A fitted model's guesses for real and hypothetical materials

We ran ML-r2SCAN+rVV10 with HSE06 band edges on an I4/mmm Ba₂ZnN₂(101)/R3̄c GaF₃(011̄2) stack and found that its valence band offset Ev(Ba₂ZnN₂) − Ev(GaF₃) is 6.21 eV.
When crystalline Ir3WN4 on amorphous HfSiO4 with 2 O/nm² between them is calculated with ML-r2SCAN meta-GGA (remark: a learned potential made the glass; this method failed a lab check), the effective work function (EWF) is 5.35 eV.
We ran ML-r2SCAN meta-GGA on AgNaBaGeS4 (Pc) and found that its r2SCAN electronic dielectric constant is 4.92.
We ran ML-r2SCAN+rVV10 on monolayer BiOBr on NbN(100) and found that its rigid work of separation is 0.69 J/m2.
We ran ML-r2SCAN+rVV10 with HSE06 band edges on MoS₂ monolayer contacted by Bi(011̄2) (remark: this method failed a lab check) and found that its Schottky barrier height for electrons is 0.35 eV.
When PO(AsO₄) (P4/n) is calculated with ML-r2SCAN+D4, the modulus of rigidity is 60 GPa.
When the LaZn₄–GaP(110) interface is calculated with ML-r2SCAN with HSE06 band edges (remark: this method failed a lab check), the Schottky barrier height for electrons is 1.15 eV.
When Zr(0001) on Y2SiO5(−111) (X2 oxyorthosilicate structure) is calculated with ML-r2SCAN+rVV10 (remark: this method failed a lab check), the separation work is 1.75 J/m2.
We ran ML-r2SCAN+rVV10 on the (001) surface of SrCaCl4 (I41/a) (from the bulk band edges) and found that its E_vac − E_VBM is 8.18 eV.
When K₂Ba₆Se₈S₃ (I4₁/a) (at T = 300 K) is calculated with ML-r2SCAN+rVV10, the isotopically pure κph is 0.98 W/(m·K).
When ordered LiCuSe₀.₅S₀.₅ (Cmcm) is calculated with ML-r2SCAN meta-GGA (remark: without LO-TO splitting), the highest Γ-point phonon frequency is 407 cm^-1.
We ran ML-r2SCAN meta-GGA on a dilute W solute in Ni (Pm-3n) and found that its enthalpy of solution from the pure element is 0.01 eV.